{"compound": "lead vanadium oxide (PbV6O8)", "space_group": "R-3", "method": "ML-r2SCAN", "lowest Drude plasma frequency [eV]": 0.62}
{"compound": "Nd-Ag-Bi compound NdAgBi", "space_group": "P63mc", "method": "ML-r2SCAN", "lowest Drude plasma frequency [eV]": 1.73}
{"compound": "Y-Mg-Sn compound YMg2Sn", "space_group": "Cmcm", "method": "ML-r2SCAN", "lowest Drude plasma frequency [eV]": 2.67}
{"compound": "In-Cu-Ga compound In4CuGa4", "space_group": "I4/mmm", "method": "ML-r2SCAN", "lowest Drude plasma frequency [eV]": 7.96}